Surrogate-model predictions

According to ML-predicted r2SCAN+rVV10, P63/mmc Ti2GaC(0001) on P-3m1 MgCl2(0001) (remark: this method failed a lab check: work of separation) has an ideal work of separation of 0.4 J/m2.
At the ML-predicted r2SCAN+rVV10 level, the Pt(111)/WO3(−101) (monoclinic tungsten trioxide type) interface (remark: this method failed a lab check: a work of adhesion's change between two substrates) shows an ideal work of separation of 0.5 J/m2.
At the ML-predicted r2SCAN+rVV10 level, I4/mmm TiGa3(001) on Fm-3m Mg2Ge(110) (remark: this method failed a lab check: work of separation) shows an ideal work of separation of 1.7 J/m2.
According to ML-predicted r2SCAN+rVV10, R-3m HgIn(11-20) on Fm-3m CsF(100) (remark: this method failed a lab check: work of separation) has an ideal work of separation of 0.4 J/m2.
At the ML-predicted r2SCAN+rVV10 level, the Hf(0001)/LaScO3(100) (orthorhombic perovskite type) interface (remark: this method failed a lab check: a work of adhesion's change between two substrates) shows an ideal work of separation of 2.2 J/m2.
According to ML-predicted r2SCAN+rVV10, P63/mmc Cd(0001) on Pm-3m YPt3(100) has an ideal work of separation of 2.9 J/m2.
At the ML-predicted r2SCAN+rVV10 level, the Co(0001)/Ni2B(112) (CuAl2 type) interface (remark: this method has passed no lab check, and failed one on pairs that react) shows an ideal work of separation of 4.1 J/m2.
At the ML-predicted r2SCAN+rVV10 level, trirutile Bi2MgO6(100) on top of tetragonal ZnF2(100) shows an ideal work of separation of 2 J/m2.
At the ML-predicted r2SCAN+rVV10 level, Fm-3m Fe3Si(111) on Fm-3m Co(111) shows an ideal work of separation of 4.6 J/m2.
At the ML-predicted r2SCAN+rVV10 level, hexagonal MgB2(10-11) on top of tetragonal PdHg(110) shows an ideal work of separation of 2.1 J/m2.
According to ML-predicted r2SCAN+rVV10, P63/mmc Ti2InN(0001) on Fdd2 PtF4(010) (remark: this method failed a lab check: work of separation) has an ideal work of separation of 7.5 J/m2.
At the ML-predicted r2SCAN+rVV10 level, cubic HfN(100) on top of tetragonal BaHI(001) (remark: this method failed a lab check: work of separation) shows an ideal work of separation of 0.5 J/m2.
At the ML-predicted r2SCAN+rVV10 level, cubic SrTl(100) on top of orthorhombic CaZrO3(010) (remark: this method failed a lab check: work of separation) shows an ideal work of separation of 1.6 J/m2.
At the ML-predicted r2SCAN+rVV10 level, α-Pt2Si(112) on top of tetragonal Ba2Nb5O9(001) shows an ideal work of separation of 1.7 J/m2.
According to ML-predicted r2SCAN+rVV10, I4/mmm Pt2Si(100) on Pm-3m HoHg(100) has an ideal work of separation of 3.7 J/m2.
At the ML-predicted r2SCAN+rVV10 level, cubic LuMg(100) on top of FeB-type ZrGe(110) shows an ideal work of separation of 2.7 J/m2.
According to ML-predicted r2SCAN+rVV10, Im-3m Mo(110) on P41212 SiO2(001) (remark: this method failed a lab check: work of separation) has an ideal work of separation of 2.2 J/m2.
According to ML-predicted r2SCAN+rVV10, α-W(110) on top of orthorhombic VB(010) has an ideal work of separation of 6.5 J/m2.
According to ML-predicted r2SCAN+rVV10, P-3m1 NiTe2(0001) on Pbam Pb3O4(100) (remark: this method failed a lab check: work of separation) has an ideal work of separation of 0.4 J/m2.
According to ML-predicted r2SCAN+rVV10, cubic CoSi2(111) on top of cubic ScAl3(111) has an ideal work of separation of 2.6 J/m2.
At the ML-predicted r2SCAN+rVV10 level, bcc Nb(100) on top of hexagonal BaAg5(11-21) shows an ideal work of separation of 2.4 J/m2.
At the ML-predicted r2SCAN+rVV10 level, orthorhombic ZrSi(001) on top of trigonal Sc2C(0001) shows an ideal work of separation of 2.4 J/m2.
According to ML-predicted r2SCAN+rVV10, the W(110)/LaScO3(010) (orthorhombic perovskite type) interface (remark: this method failed a lab check: a work of adhesion's change between two substrates) has an ideal work of separation of 1.7 J/m2.
According to ML-predicted r2SCAN+rVV10, α2-Ti3Al(10-10) on top of trigonal SrMg2N2(10-11) (remark: this method failed a lab check: work of separation) has an ideal work of separation of 2.1 J/m2.